Approximate values from a learned model for materials that may not exist (not calculations)

| formula | method | unrelaxed work of separation [J/m²] |
|---|---|---|
| ML PtSe2 supported on Tl(0001) | ML-r²SCAN+rVV10 | 0.59 |